ML estimates for known or invented materials:

compound, symmetry, system, method, work function Φ [eV]
Ti4TaNb2, P-1, (1-10) surface, ML-DFT-r2SCAN, 4.1